{"compound": "tetragonal Hf3Th5", "space_group": "P4/mmm", "system": "(103) surface", "method": "ML-r²SCAN", "surface energy per unit area [J/m2]": 1.3}
{"compound": "rhombohedral AlS", "space_group": "R3m", "system": "S vacancy", "method": "ML-r2SCAN+rVV10 with HSE06 band edges", "remark": "further charges may be stable", "(0/-1) defect level above the top of the valence band [eV]": 1.8}
{"compound": "monoclinic Ga2Pd8Ge", "space_group": "C2/m", "system": "(110) surface", "method": "ML-r²SCAN", "vacuum work function [eV]": 4.6}
{"compound": "monoclinic Cs2Po3Bi3O3", "space_group": "C2/m", "method": "ML-r²SCAN", "shear modulus G [GPa]": 8}